These calculated values have been blurred a little, so none is exact

bulk 2H-WS2, +1 state of the interstitial Br atom by approximate HSE06 => diffusion barrier (within the (0 0 1) plane) 0.21 eV
CaF2 (space group Fm-3m), interstitial Sn atoms in charge state +2, fluorite-type by approximate r2SCAN (remark: r2SCAN's barrier changed by -0.37 eV from the smaller supercell to the larger, so it may not be converged in the cell's size) => rate-limiting migration barrier (in all three dimensions) 2.46 eV
AlAs, mobile interstitial Zr [+1], zinc-blende, unpaired electrons: 3 by approximate HSE06 (remark: If the spin changes on the way, to 1 unpaired electrons, the barrier in r2SCAN could be as low as 1.82 eV) => activation energy for migration (in all three dimensions) 2.08 eV
cubic BN, Y_B + V_B complex with charge -3 by approximate HSE06 => diffusion barrier (in all three dimensions) 5.14 eV
hexagonal La2O3, Na interstitial, q = +1 by approximate r2SCAN => migration barrier (within the (0 0 1) plane) 1.87 eV
SnO2 (space group P42/mnm), interstitially diffusing Si carrying total charge +4, rutile by approximate r2SCAN (remark: In r2SCAN a form with the displaced host atom further from the guest, or the host further rearranged, lies up to 0.2 eV below the lowest compact form) => kinetic barrier to long-range diffusion (along [0 0 1]) 0.04 eV
GeO2 (space group P3121), migration of interstitial Cl, α-quartz, charge -1 by approximate r2SCAN => long-range migration barrier (along [0 0 1]) 0.14 eV
zinc-blende ZnTe, 0 state of Ru_i, unpaired electrons: 2 by approximate HSE06 (remark: The search reached its limit of time before it had tried every likely hop, so a lower path is likelier than usual) => energy barrier for diffusion (excluding formation) (in all three dimensions) 1.12 eV
Si (space group Fd-3m), interstitial germanium diffusion, diamond-cubic, charge 0 by approximate r2SCAN => migration enthalpy (in all three dimensions) 0.6 eV
Co, Pt_Co bound to a nearest-neighbour Co vacancy, hcp by approximate r2SCAN => migration energy (in all three dimensions) 0.89 eV